Read every value below as a machine-learned estimate of what the stated method would give, not as a calculation or measurement. Some random noise has been added.

Property: relaxed separation work (lower of the values for leaving the impurity on the film or on the substrate); system: Cr(110) in contact with VC(001) across an interface containing a sheet density of 1.0e15 chlorine atoms per cm² (remark: this method has passed no lab check, and failed one on pairs that react); surrogate r²SCAN+rVV10 value: 0.57 J/m^2.
The table lists the surrogate r²SCAN+rVV10 work of separation (relaxed separated slabs minus the joined interface, per unit area, with the impurity on its preferred side) for Au(001) on LiTaO3(10-10) with chromium impurities at 5.0e14 cm⁻² trapped beneath the film (remark: this method failed a lab check: a work of adhesion's change between two substrates) as 1.10 J/m^2.
The surrogate r²SCAN+rVV10 data give the relaxed interfacial work of separation for a film of Nb(110) on SrO-terminated SrTiO3(001) with boron at a dose of 7.2e14 cm^-2 at the interface (remark: this method failed a lab check: a work of adhesion's change between two substrates) as 1.9 J/m^2.
This section concerns the Rh(111)/PtCoO2(11-20) boundary decorated with 11.3 fluorine atoms per square nanometre (remark: this method has passed no lab check, and failed one on pairs that react), whose impurity-modified work of separation in surrogate r²SCAN+rVV10 is 2.2 J/m^2.
Note on NiAl(110) bonded to LaScO3(100) with 12.0 atoms/nm² of fluorine in between (remark: not checked against measurements): work of separation with surrogate r2SCAN is 1.42 J/m^2.
Evaluating the interfacial work of separation (both surfaces relaxed, impurity retained by the one that binds it more strongly) for Rh(111) deposited over 6.0e14 hydrogen atoms per square centimetre on Sr-terminated SrHfO3(101) (remark: not checked against measurements) with surrogate r2SCAN gives about 0.90 J/m^2.
